ML-r2SCAN meta-GGA predicts that amorphous Al37Ca23Mg22Fe18 oxynitride with 15% N (remark: a learned potential made the glass) has a dielectric constant κ (static) of 11.1. ML-r2SCAN meta-GGA predicts that amorphous Si71H29 at 1.953 g/cm³ (remark: a learned potential made the glass) has a dielectric constant κ (static) of 11.4. ML-r2SCAN meta-GGA gives amorphous MgO-In2O3-ZnO (27.4 mol% In2O3 and 11.5 mol% ZnO, balance MgO) (remark: a learned potential made the glass) a dielectric constant κ (static) of 13.1. ML-r2SCAN meta-GGA predicts that amorphous Bi47Ni34La19 oxide (remark: a learned potential made the glass) has a dielectric constant κ (static) of 21.0. ML-r2SCAN meta-GGA gives amorphous SiO2-Al2O3-ZnO (22.3 mol% ZnO and 11.7 mol% Al2O3, balance SiO2) (remark: a learned potential made the glass) a dielectric constant κ (static) of 5.78. ML-r2SCAN meta-GGA predicts that amorphous N12Sr88 (2.255 g/cc) (remark: a learned potential made the glass) has a dielectric constant κ (static) of 14.5. ML-r2SCAN meta-GGA predicts that amorphous Al0.66Si0.34OxNy (N/(N+O) = 0.26) (remark: a learned potential made the glass) has a dielectric constant κ (static) of 8.0. ML-r2SCAN meta-GGA predicts that amorphous B2O3/Al2O3/Na2O-doped SiO2 (11.7 mol% B2O3, 9.2 mol% Al2O3 and 1.8 mol% Na2O) (remark: a learned potential made the glass) has a dielectric constant κ (static) of 4.21. ML-r2SCAN meta-GGA gives amorphous Ti45Si29Nb26 oxide (remark: a learned potential made the glass) a dielectric constant κ (static) of 15.3. ML-r2SCAN meta-GGA predicts that non-crystalline 87.6MgO–9.3TiO2–3.1Al2O3 (mol%) (remark: a learned potential made the glass) has a dielectric constant κ (static) of 11.2. ML-r2SCAN meta-GGA gives amorphous Si0.9Zr0.1OxNy (N/(N+O) = 0.18) (remark: a learned potential made the glass) a dielectric constant κ (static) of 5.46. ML-r2SCAN meta-GGA predicts that amorphous Zn80Sn14Sb6 oxide (remark: a learned potential made the glass) has a dielectric constant κ (static) of 13.7. ML-r2SCAN meta-GGA gives amorphous Al2O3-Ta2O5-WO3 (34.9 mol% Al2O3 and 23.8 mol% Ta2O5, balance WO3) (remark: a learned potential made the glass) a dielectric constant κ (static) of 10.2. ML-r2SCAN meta-GGA gives amorphous Ti72La21B7 oxynitride with 67% N (remark: a learned potential made the glass) a dielectric constant κ (static) of 31.6. ML-r2SCAN meta-GGA predicts that amorphous Al17C5H55N23 (2.335 g/cc) (remark: a learned potential made the glass) has a dielectric constant κ (static) of 6.60. ML-r2SCAN meta-GGA gives amorphous Ge50S28Se8Te14 (remark: a learned potential made the glass) a dielectric constant κ (static) of 22.0.